Surrogate-model predictions

Within estimated hybrid DFT (HSE06), the (Te_O + W_Hf) complex in monoclinic HfO2 [No. 14] is found to have a binding energy Eb for (Te_O-W_Hf)^•• from Te_O^× + W_Hf^•• (positive if bound) of 0.88 eV.